At the ML-r2SCAN level, BiTa7V7ReO40 (Cm) shows a direction-averaged coefficient of linear thermal expansion (CLTE) at 300 K of 3.8 ×10⁻⁶ K⁻¹.